Estimated by a model fitted to DFT

With estimated HSE06, we obtain for Be on Zr's site next to W on Hf's site in HfZrO4 (space group Pc) (an ordered alloy) a pairing energy (> 0 is attractive) for Fermi level at the host's own trapped hole's level of 0.24 eV. Calculations on the complex formed by Cl substituting for Se and interstitial Co in zinc-blende SeZn (space group F-43m) with estimated HSE06 (remark: shallow levels aren't counted) yield a transition level ε(+/2+) measured from the VBM of 1.95 eV. With estimated HSE06, we obtain for Sn on In's site next to Ti on In's site in zinc-blende InP (space group F-43m) (remark: shallow levels aren't counted) a transition level ε(+/2+) measured from the VBM of 0.77 eV. Calculations on the complex formed by Si substituting for O and Sn substituting for Ge in argutite (GeO2) with ML-estimated HSE06 yield a pairing energy (> 0 is attractive) for Fermi level at the valence band maximum of 0.03 eV. Calculations on Ag on Hf's site next to Fe on Hf's site in monoclinic HfO2 (space group P21/c) with ML-HSE06 yield a pairing energy (> 0 is attractive) for (Ag_Hf–Fe_Hf)²⁻ formed from Ag_Hf⁻ + Fe_Hf⁻ of 0.36 eV. With ML-HSE06, we obtain for a vacancy of As next to a vacancy of As in zinc-blende AlAs (space group F-43m) (remark: shallow levels aren't counted) a transition level ε(2−/0) measured from the VBM of 1.58 eV. Calculations on diffusion of Zn-site Fe via Zn vacancies in wurtzite OZn (space group P6_3mc) (charge state -1) with surrogate HSE06 yield a migration barrier of 1.2 eV. Calculations on the complex formed by Ga substituting for B and interstitial Na in hexagonal BN with estimated HSE06 yield a pairing energy (> 0 is attractive) for Fermi level at the conduction band minimum of 2.53 eV. With estimated r²SCAN, we obtain for Mo migration by the interstitial mechanism in CaF2 (space group Fm-3m) (fluorite-type, charge +4) a migration barrier of 2.69 eV. With ML-estimated HSE06, we obtain for the complex formed by F substituting for Sb and interstitial Ni in zinc-blende GaSb (space group F-43m) a pairing energy (> 0 is attractive) for Fermi level at the valence band maximum of 0.28 eV. Calculations on the complex formed by C substituting for S and In substituting for Mo in 2H-MoS2 with estimated HSE06 (remark: shallow levels aren't counted) yield a transition level ε(2−/−) measured down from the CBM of 0.86 eV. With ML-predicted HSE06, we obtain for the complex formed by Na substituting for Ga and an O monovacancy in monoclinic Ga2O3 a pairing energy (> 0 is attractive) for (Na_Ga–V_O)⁺ formed from Na_Ga⁻ + V_O²⁺ of 1.87 eV.